Neural-network predictions for real and hypothetical materials (not simulated directly).

According to ML-DFT-r2SCAN, Zr<sub>3</sub>Zn on amorphous ZrO<sub>2</sub> (remark: a learned potential made the glass) has a unrelaxed work of separation of 3.79 J/m².
At the ML-DFT-r2SCAN level, crystalline Ir<sub>3</sub>HfTi<sub>4</sub> on amorphous ZrO<sub>2</sub>, with 7 interfacial O atoms per nm² (remark: a learned potential made the glass) shows a unrelaxed work of separation of 4.01 J/m².
According to ML-DFT-r2SCAN, crystalline HfTaC2 on amorphous Al2O3 with 4.5 O/nm² between them (remark: a learned potential made the glass) has a unrelaxed work of separation of 2.73 J/m².
At the ML-DFT-r2SCAN level, V<sub>3</sub>Lu on amorphous Al<sub>2</sub>O<sub>3</sub> (remark: a learned potential made the glass) shows a unrelaxed work of separation of 3.42 J/m².
At the ML-DFT-r2SCAN level, Ni<sub>3</sub>Cr on amorphous SiO<sub>2</sub> (remark: a learned potential made the glass) shows a unrelaxed work of separation of 0.82 J/m².
At the ML-DFT-r2SCAN level, largely disordered Ti<sub>3</sub>Y on amorphous ZrO<sub>2</sub> (remark: a learned potential made the glass) shows a unrelaxed work of separation of 4.98 J/m².
At the ML-DFT-r2SCAN level, RhTi on amorphous Al<sub>2</sub>O<sub>3</sub> (remark: a learned potential made the glass) shows a unrelaxed work of separation of 2.61 J/m².
According to ML-DFT-r2SCAN, Hf3Re on amorphous HfSiO4 (remark: a learned potential made the glass) has a unrelaxed work of separation of 2.82 J/m².
At the ML-DFT-r2SCAN level, Co<sub>3</sub>Ir on amorphous SiO<sub>2</sub> (remark: a learned potential made the glass) shows a unrelaxed work of separation of 0.99 J/m².
At the ML-DFT-r2SCAN level, Sb3Al on amorphous ZrO2 (remark: a learned potential made the glass) shows a unrelaxed work of separation of 1.38 J/m².
At the ML-DFT-r2SCAN level, CrTa on amorphous HfO<sub>2</sub> (remark: a learned potential made the glass) shows a unrelaxed work of separation of 3.25 J/m².
At the ML-DFT-r2SCAN level, crystalline AlZn on amorphous HfO<sub>2</sub> (remark: a learned potential made the glass) shows a unrelaxed work of separation of 1.93 J/m².
According to ML-DFT-r2SCAN, ScNi on amorphous SiO<sub>2</sub> (remark: a learned potential made the glass) has a unrelaxed work of separation of 2.41 J/m².
According to ML-DFT-r2SCAN, MoSi<sub>3</sub> on amorphous ZrO<sub>2</sub> (remark: a learned potential made the glass) has a unrelaxed work of separation of 1.76 J/m².
At the ML-DFT-r2SCAN level, CaSi on amorphous HfSiO<sub>4</sub>, with 4.5 interfacial O atoms per nm² (remark: a learned potential made the glass) shows a unrelaxed work of separation of 2.18 J/m².
At the ML-DFT-r2SCAN level, crystalline HfW on amorphous Al<sub>2</sub>O<sub>3</sub> (remark: a learned potential made the glass) shows a unrelaxed work of separation of 3.88 J/m².